Surrogate-model predictions

| formula | symmetry | case | functional | result |
|---|---|---|---|---|
| wurtzite AlN | - | Si substituting for N immediately neighbouring a single Zn atom replacing Al | ML-HSE06 | binding energy for Si_N(+2) + Zn_Al(-1) → Si_N–Zn_Al(+1) 2.09 eV |
| SiGe, ordered as zinc blende (the real alloy is random) | - | Li_i interstitial beside antimony replacing a silicon atom | surrogate HSE06 | charge-neutral pair binding energy 0.11 eV |
| zinc-blende GaP | - | Si_Ga-F_i complex | ML-estimated HSE06 | Fermi-level-dependent binding energy at the valence band's top -0.19 eV |
| rutile GeO2 | P42/mnm | Sb atom occupying a Ge site next to a Sc atom occupying a Ge site | ML-predicted HSE06 | stabilization energy of the pair in Sb_Ge(+1) + Sc_Ge(0) → Sb_Ge–Sc_Ge(+1) 0.21 eV |
| zinc-blende ZnS | - | La_Zn-Fe_i complex | ML-estimated HSE06 | pair binding energy for a Fermi level at the valence band's top -0.75 eV |
| rutile TiO2 | - | complex of substitutional Be on the Ti sublattice and a V_O vacancy | estimated HSE06 | binding energy in the neutral charge state 5.54 eV |
| monoclinic HfO2 | P21/c | La on Hf's site next to interstitial vanadium (V, which isn't a vacancy) | estimated DFT-HSE06 | complex binding energy (neutral pair from neutral constituents, isolated defects minus complex) 3.84 eV |
| beta-SiC | - | As atom occupying a C site paired with As in place of one C atom | estimated HSE06 | binding energy with the Fermi level at mid-gap -0.52 eV |
| HfSiO4 | I41/amd | complex of a single In atom replacing Hf and the La_Hf substitutional defect at nearest-neighbour separation | ML-estimated HSE06 | binding energy for all-neutral constituents 0.38 eV |
| zinc-blende InP | - | Ga on P's site next to interstitial Cr | surrogate HSE06 | binding energy of the 0 complex 1.32 eV |
| HfZrO4 | Pc | Ti substituting for Hf paired with a W_Hf substitution, an ordered alloy | estimated HSE06 | binding energy in the neutral charge state 0.11 eV |
| 2H-MoS2 | - | complex of magnesium substituting for molybdenum and nitrogen replacing a sulfur atom | ML-HSE06 | complex binding energy with E_F at the valence band's top 0.7 eV |
| monoclinic ZrO2 | P21/c | nearest-neighbour configuration of an extra C atom between lattice sites and the Cl-on-O substitution | ML-predicted HSE06 | association energy for Cl_O(0) + C_i(-2) → Cl_O–C_i(-2) 0.58 eV |
| h-BN | - | O at a site normally held by N next to Mo on the B sublattice | ML-HSE06 | binding energy (positive if they attract) (Mo_B(-1) + O_N(+1) → Mo_B–O_N(0)) 3.18 eV |
| crystalline InGaZnO4, with Ga and Zn ordered in rows | - | single Sn atom replacing Ga directly beside the Sr-on-Ga substitution | surrogate HSE06 | binding energy (positive if they attract) (Sn_Ga(+1) + Sr_Ga(+1) → Sn_Ga–Sr_Ga(+2)) -0.16 eV |
| α-quartz SiO2 | - | Ga replacing a Si atom next to Se in place of one O atom | ML-estimated HSE06 | E_B (neutral) 2.3 eV |
| orthorhombic Si2N2O | - | Al_Si-Ni_i complex | ML-estimated HSE06 | reaction energy gain for Al_Si(-1) + Ni_i(+1) → Al_Si–Ni_i(0) 1.15 eV |
| wurtzite GaN | - | complex of a Sn atom occupying a Ga site and substitutional Zr on the Ga sublattice | ML-predicted HSE06 | binding energy (positive if they attract) (Sn_Ga(+1) + Zr_Ga(+1) → Sn_Ga–Zr_Ga(+2)) -0.45 eV |
| β-Si3N4 | - | Zn_Si-Be_i complex | ML-predicted HSE06 | complex binding energy for total charge 0 3.48 eV |
| theta-Al2O3 | - | complex of the Ge-on-Al substitution and La on the Al sublattice at nearest-neighbour separation | ML-estimated HSE06 | binding energy (positive if they attract) (Ge_Al(-1) + La_Al(0) → Ge_Al–La_Al(-1)) 0.34 eV |
| monoclinic Ga2O3 | - | Ta on Ga's site next to interstitial Li | ML-HSE06 | binding energy (positive if they attract) (Ta_Ga(+1) + Li_i(+1) → Ta_Ga–Li_i(+2)) -0.35 eV |
| rhombohedral LaAlO3 | R-3c | complex of a Ti atom occupying an Al site and Ti on the La site | estimated HSE06 | binding energy in the neutral charge state 0.34 eV |
| cubic Y2O3 | - | nearest-neighbor pair of an oxygen vacancy and substitutional lanthanum on the yttrium sublattice | estimated HSE06 | binding energy with pair and constituents neutral 0.09 eV |
| cubic Sc2O3 | - | Re occupying one Sc site as a nearest neighbour of the V_Sc defect | ML-predicted HSE06 | complex binding energy for total charge 0 2.52 eV |
| B3 AlAs | - | tungsten at an aluminum site beside substitutional magnesium on the aluminum sublattice | surrogate HSE06 | binding energy (positive if they attract) (Mg_Al(-1) + W_Al(+3) → Mg_Al–W_Al(+2)) 0.92 eV |
| rutile SnO2 | P42/mnm | fluorine at an oxygen site paired with a nitrogen atom at an interstitial site | surrogate HSE06 | reaction energy gain for F_O(+1) + N_i(-1) → F_O–N_i(0) 1.07 eV |
| silicon | - | Na_Si-O_i pair | ML-predicted HSE06 | charge-conserving binding energy for Na_Si(+1) + O_i(0) → Na_Si–O_i(+1) 1.24 eV |
| diamond-cubic Ge | Fd-3m | complex of Bi on the Ge site and Zn on the Ge site | ML-HSE06 | binding energy (positive if they attract) (Bi_Ge(+1) + Zn_Ge(-2) → Bi_Ge–Zn_Ge(-1)) 0.8 eV |
| bixbyite In2O3 | Ia-3 | substitutional Cl on the O sublattice next to Ga at an In site | ML-HSE06 | binding energy (positive if they attract) (Cl_O(+1) + Ga_In(0) → Cl_O–Ga_In(+1)) 0.41 eV |